Machine-learning estimates, not calculations

With surrogate HSE06, we obtain for La on Ga's site next to a vacancy of In in InGaZnO4 (space group P2/m) (an ordered alloy) (remark: shallow levels aren't counted) a transition level ε(2-/3-) measured from the VBM of 1.68 eV.
With ML-predicted HSE06, we obtain for Lu$_{\mathrm{Ga}}$–Li$_{\mathrm{Ga}}$ in monoclinic gallium oxide (remark: shallow levels aren't counted) a transition level ε(-/2-) measured from the VBM of 1.72 eV.